Estimates for ideal, clean interfaces

- film of perovskite LaLuO$_{3}$ (001) on β-SiB$_{3}$ (010): ML-estimated r²SCAN+rVV10 work of separation 1.69 J/m²